Neural-network predictions for possibly hypothetical materials:

We ran ML-HSE06 with spin–orbit coupling on Zn0.1875Cd0.8125Se/In0.1875Al0.8125As on InP(001) (remark: this method failed a lab check) and found that its valence-band edge of Zn0.1875Cd0.8125Se above that of In0.1875Al0.8125As is -0.5 eV.